Output of a DFT surrogate for known or invented materials (not calculations):

| Compound | Symmetry | Method | Result |
|---|---|---|---|
| CuCdOSe | P4/nmm | ML-r²SCAN | elastic modulus 56 GPa |
| Sm3CrO6 | Cmc21 | ML-r²SCAN+U | elastic stiffness C11 242 GPa |
| CuBaSeF | P4/nmm | ML-r²SCAN+rVV10 | universal elastic anisotropy index 0.7 |
| Pt3AlIr5 | C2/c | ML-r²SCAN | inverse volume compressibility 306 GPa |
| K4FrBr5 | Immm | ML-r²SCAN | r2SCAN band gap without spin-orbit coupling 4.7 eV |
| AlMn4Ti3 | P4/mmm | ML-r²SCAN | imaginary part of the interband dielectric function at 0.5 eV 56 |
| La15Y4Te12Pd5Rh4 | P-6m2 | ML-r²SCAN+rVV10 | ρλ product along the best axis 29 ×10⁻¹⁶ Ω m² |
| Gd6CO2N3 | C2/m | ML-r²SCAN | elastic stiffness C11 290 GPa |